AuK5P2 (P63/mmc), Sr at the Au position by ML-HSE06 (remark: further charges may be stable) => transition level above valence band (+1/0) 1.07 eV
C12H12N6O4 (P-1), N self-interstitial by ML-HSE06 (remark: further charges may be stable) => transition level above valence band (+1/0) 1.10 eV